Estimates, from a fitted model

Columns: ML-estimated Poisson's ratio ν; ML-estimated Debye characteristic temperature [K]
B13H17N18, 0.23 542
Al9NiAs4, 0.28 375
Al3Hf2N2Ti3, 0.22 498
NiV3Zr2, 0.37 305
TeTiV, 0.22 282
Gd0.06La0.94VO4, 0.34 375
Rh3Sn4, 0.31 278
K3.97Rb0.03Zr3Se15, 0.27 189